Output of a DFT surrogate for materials that may not exist.

ML-r2SCAN+rVV10 with HSE06 band edges run on SrNbO3 (100) (Pnma) contact on Ag (100) (Fm-3m) (remark: this method failed a lab check) finished: n-type Schottky barrier = 0.2 eV
ML-r2SCAN run on amorphous Ga20Ge20Te60 (remark: a learned potential made the glass) finished: zero-frequency dielectric constant = 20
ML-r2SCAN+rVV10 with HSE06 band edges run on Sb(0001) on BN(0001) (layered boron nitride structure) finished: n-type Schottky barrier = 3.2 eV
ML-r2SCAN+rVV10 with HSE06 band edges run on ErMg (100) (Pm-3m) contact on SrTe (100) (Fm-3m) (remark: this method failed a lab check; 4f levels left out) finished: n-type Schottky barrier = 0.1 eV
ML-r2SCAN run on SrGe7N10 (#7) finished: electronic contribution to the dielectric constant = 4.7
ML-r2SCAN run on CuCdC2Br2N2 (#2), (001) face, from the bulk band edges finished: valence band maximum below the vacuum level = 6.4 eV
ML-r2SCAN run on Pa2CsAsO8 (#7) finished: high-frequency dielectric constant ε_∞ (r2SCAN) = 3.9
ML-r2SCAN+rVV10 run on film of Mg (0001) on LaPO4 (001) (remark: this method failed a lab check) finished: work of interfacial separation per unit area = 0.6 J/m^2